## SbCuH4 (P4122)
ML-HSE06 results
predicted band gap: 1.9 eV

## LiCa4BiF12 (I4_1md, No. 109), (100)-oriented surface
ML-r²SCAN results
γ_surf: 0.5 J m⁻²

## a-SiO2/(Lu,Tm)Ox/a-HfO2 (Lu:Tm = 75:25 in the interlayer)
ML-r²SCAN results
remark: a learned potential made the glass; this method failed a lab check; the HfO2 is largely crystalline
ΔVth: -0.23 V

## Fe2NbO4 (I4/mmm, No. 139), (110)-oriented surface
ML-r²SCAN results
workfunction: 4.0 eV

## Co3PdSb8 (P2/m, No. 10)
ML-r²SCAN results
predicted band gap: 0.0 eV

## Cd2Ti3O8 (P4332), Cd migration by the interstitial mechanism, charge: 2, path: the easiest
ML-HSE06 on a learned potential's paths results
migration barrier: 1.3 eV

## CaYNiTe3 (C2/m)
ML-r²SCAN results
enthalpy of formation: -1.3 eV/atom

## PSe2 (C2/m, No. 12), (40-1)-oriented surface, from the bulk band edges
ML-r²SCAN+rVV10 results
VBM depth below vacuum: 5.2 eV

## Ti2Fe3Sn (P-3m1, No. 164)
ML-r²SCAN results
electrical resistivity at 300 K: 42 μΩ cm

## TiAl(101)/MgGa2O4(001) (spinel structure)
ML-r²SCAN+rVV10 results
remark: this method failed a lab check
interfacial work of separation: 1.3 J m⁻²

## SrCa4Ag3Ge2Sb3As2 (P4mm, No. 99)
ML-r²SCAN+rVV10 results
enthalpy of formation: -0.8 eV/atom

## MnAs2Se4 (R-3m, No. 166)
ML-r²SCAN+rVV10 results
mh*: 0.8 m0